# Machine-learning estimates for known or invented materials (not simulated directly)

BaAg2SnS4 (I222), (010) facet / ML-r2SCAN+rVV10 / VBM depth below vacuum: 5.6 eV
Zr6SiGeO16 (P3221), (01-11) surface / ML-r²SCAN / VBM depth below vacuum: 7.1 eV
Zr2(CN2)N2 (P63/mmc), (0001) surface / ML-r²SCAN / VBM depth below vacuum: 6.3 eV
Dy2GeAt2 (P-3m1), (0001) surface / ML-r2SCAN+rVV10 (remark: 4f levels left out) / VBM depth below vacuum: 4.4 eV
SrBe16O17 (P3), (10-11) facet / ML-r²SCAN / VBM depth below vacuum: 5.7 eV
Cd2Zn3O5 (Cmc21), (010) facet / ML-r²SCAN / VBM depth below vacuum: 5.7 eV
BaYCsSe3 (Cmcm), (001) surface / ML-r²SCAN / VBM depth below vacuum: 4.3 eV
Li2GeO3 (C2/m), (10-1) surface / ML-r²SCAN / VBM depth below vacuum: 6.4 eV
Ba12Bi3PO28 (C2/m), (100) facet / ML-r²SCAN / VBM depth below vacuum: 4.3 eV
Nb2SiO7 (F222), (013) surface / ML-r2SCAN+rVV10 / VBM depth below vacuum: 7.9 eV
Ag2HgSiSeS3 (Pc), (100) facet / ML-r²SCAN / VBM depth below vacuum: 5.7 eV
CsScGeBr6 (P312), (0001) facet / ML-r2SCAN+rVV10 / VBM depth below vacuum: 5.1 eV
TlNaPbO3 (C2/c), (110) surface / ML-r2SCAN+rVV10 / VBM depth below vacuum: 4.8 eV
Al9H3WSe15O3 (P-1), (001) facet / ML-r²SCAN / VBM depth below vacuum: 5.5 eV
CaCd3Ni2AgF14 (P-1), (100) facet / ML-r2SCAN+rVV10 / VBM depth below vacuum: 7.6 eV
nickel pyrophosphate (P21/c), (010) facet / ML-r2SCAN+U / VBM depth below vacuum: 7.5 eV